# ML estimates (not calculations)

When LaCrFeC2 (space group I-4m2) is calculated with ML-DFT-r2SCAN, the free-carrier plasma frequency is 3.3 eV. We ran ML-DFT-r2SCAN on cubic Ta5Mo4W2 (space group No. 221) and found that its free-carrier plasma frequency is 6.9 eV. When orthorhombic Ca6AgSi2 (space group No. 71) is calculated with ML-DFT-r2SCAN, the free-carrier plasma frequency is 1.8 eV. We ran ML-DFT-r2SCAN on monoclinic Sr3Y2Ga4 (space group No. 12) and found that its free-carrier plasma frequency is 1.9 eV. When orthorhombic Ce3MgC3 (space group No. 51) is calculated with ML-r²SCAN+rVV10, the free-carrier plasma frequency is 1.7 eV. We ran ML-DFT-r2SCAN on hexagonal Zn5Ir (space group No. 189) and found that its free-carrier plasma frequency is 6.2 eV. When orthorhombic ordered FeGa0.5Al0.5 (space group No. 47) is calculated with ML-DFT-r2SCAN, the free-carrier plasma frequency is 3.1 eV. We ran ML-r²SCAN+rVV10 on monoclinic TaNi2Te3 (space group No. 11) and found that its free-carrier plasma frequency is 2.0 eV. We ran ML-DFT-r2SCAN on La2NiIrZn4 (space group Amm2) and found that its free-carrier plasma frequency is 3.6 eV. We ran ML-DFT-r2SCAN on Sc4Ni7Ge6 (space group Im-3m) and found that its free-carrier plasma frequency is 2.6 eV. We ran ML-DFT-r2SCAN on triclinic Cu8Zn3Si (space group No. 1) and found that its free-carrier plasma frequency is 6.3 eV. We ran ML-DFT-r2SCAN on EuY7Sn5B4Rh6 (space group Immm) and found that its free-carrier plasma frequency is 2.1 eV. When Sc8Ti2SnN4 (space group C2/m) is calculated with ML-DFT-r2SCAN, the free-carrier plasma frequency is 2.1 eV. We ran ML-DFT-r2SCAN on SnGePtRh (space group P31m) and found that its free-carrier plasma frequency is 5.7 eV. We ran ML-r²SCAN+rVV10 on hexagonal BaIn2CuTe3 (space group No. 174) and found that its free-carrier plasma frequency is 2.0 eV. When orthorhombic Y4ScAg3 (space group No. 47) is calculated with ML-DFT-r2SCAN, the free-carrier plasma frequency is 3.1 eV. We ran ML-DFT-r2SCAN on tetragonal Zr3Zn9GeAu14 (space group No. 139) and found that its free-carrier plasma frequency is 4.4 eV. We ran ML-DFT-r2SCAN on rhombohedral Sc2Co3Ru (space group No. 166) and found that its free-carrier plasma frequency is 3.9 eV. We ran ML-DFT-r2SCAN on Mg2Zn3Ni15 (space group P4/m) and found that its free-carrier plasma frequency is 4.4 eV. We ran ML-DFT-r2SCAN on V2Fe3Co4 (space group C2/m) and found that its free-carrier plasma frequency is 3.6 eV. We ran ML-DFT-r2SCAN on orthorhombic Zn2Ga4Si3Ni6Pt3 (space group No. 44) and found that its free-carrier plasma frequency is 4.5 eV. We ran ML-DFT-r2SCAN on hexagonal Ti3BS2 (space group No. 194) and found that its unscreened plasma frequency ωp from the r²SCAN functional is 3.4 eV. We ran ML-r²SCAN+rVV10 on trigonal ZrZn2Ge2 (space group No. 164) and found that its free-carrier plasma frequency is 3.3 eV. When BaMnSb2 (space group I4/mmm) is calculated with ML-r²SCAN+rVV10, the free-carrier plasma frequency is 3.3 eV.